Properties predicted by machine learning (not first-principles results):

Within ML-HSE06, KPF6 (potassium hexafluorophosphate) (space group Fm-3m, no. 225) is found to have a predicted E_gap of 9.62 eV.
Rb2YGaSi4O12 (space group R-3m, no. 166) was studied in ML-r2SCAN+rVV10, where its G-modulus equals 55 GPa.
Within ML-r2SCAN+rVV10, Ge0.49Te0.12Se0.2S0.19 glass (remark: a learned potential made the glass) is found to have a density of 4.57 g/cc.
Within ML-r2SCAN+rVV10, P43212 Cu2S(101) covered by Pm-3m HoMg(100) (remark: this method failed a lab check) is found to have an ideal work of separation (W_sep) of 3.11 J m-2.